Neural-network predictions for real and hypothetical materials

InAs–In0.1875Ga0.8125As0.3125P0.6875 heterointerface on AlAs(001) by ML-HSE06 with spin–orbit coupling (remark: this method failed a lab check) => conduction band discontinuity ΔEc (positive if higher in the second layer) 0.78 eV
Zn0.375Cd0.625Se/In0.5625Al0.4375As on InP(001) by ML-HSE06 with spin–orbit coupling (remark: this method failed a lab check) => conduction band discontinuity ΔEc (positive if higher in the second layer) 0.32 eV
AlP0.6875Sb0.3125/Al0.1875Ga0.8125P on In0.625Al0.375As(110) by ML-HSE06 with spin–orbit coupling (remark: this method failed a lab check) => conduction band discontinuity ΔEc (positive if higher in the second layer) -0.25 eV
CdS0.9375Te0.0625/AlP0.4375Sb0.5625 on In0.625Ga0.375P(110) by ML-HSE06 with spin–orbit coupling (remark: this method failed a lab check) => conduction band discontinuity ΔEc (positive if higher in the second layer) 0.61 eV
In0.1875Al0.125Ga0.6875As–In0.75Ga0.25As heterointerface on InAs0.5625P0.4375(110) by ML-HSE06 with spin–orbit coupling (remark: this method failed a lab check) => conduction band discontinuity ΔEc (positive if higher in the second layer) -0.09 eV
Al0.9375Ga0.0625As0.75Sb0.25/InP on In0.25Ga0.75As(001) by ML-HSE06 with spin–orbit coupling (remark: this method failed a lab check) => conduction band discontinuity ΔEc (positive if higher in the second layer) -0.44 eV
In0.125Ga0.875As0.125Sb0.875–InAs0.75P0.25 heterointerface on InP(110) by ML-HSE06 with spin–orbit coupling (remark: this method failed a lab check) => conduction band discontinuity ΔEc (positive if higher in the second layer) -0.59 eV
GaSb/In0.0625Al0.9375As0.375Sb0.625 on GaSb(001) by ML-HSE06 with spin–orbit coupling (remark: this method failed a lab check) => conduction band discontinuity ΔEc (positive if higher in the second layer) 0.24 eV
Cd0.125Mg0.875S/Si0.5Ge0.5 on Si0.25Ge0.75(001) by ML-HSE06 with spin–orbit coupling (remark: this method failed a lab check) => conduction band discontinuity ΔEc (positive if higher in the second layer) -0.35 eV
Zn0.1875Cd0.8125Se/In0.375Al0.5625Ga0.0625As on In0.75Al0.25As(001) by ML-HSE06 with spin–orbit coupling (remark: this method failed a lab check) => conduction band discontinuity ΔEc (positive if higher in the second layer) 0.51 eV
In0.0625Ga0.9375N–Mg0.0625Zn0.9375O heterointerface on Al0.375Ga0.625N(0001) by ML-HSE06 with spin–orbit coupling (remark: this method failed a lab check) => conduction band discontinuity ΔEc (positive if higher in the second layer) -0.11 eV
In0.5Al0.25Ga0.25As/AlAs0.1875P0.8125 on GaSb(001) by ML-HSE06 with spin–orbit coupling (remark: this method failed a lab check) => conduction band discontinuity ΔEc (positive if higher in the second layer) 0.18 eV